These calculated values have been blurred a little, so none is exact

| crystal | space group | system | functional | binding energy (positive if they attract) (F_O(+1) + N_O(-1) → F_O–N_O(0)) [eV] |
|---|---|---|---|---|
| HfO2 | Pca21 | F on O's site next to N on O's site | approximate HSE06 hybrid DFT | 0.45 |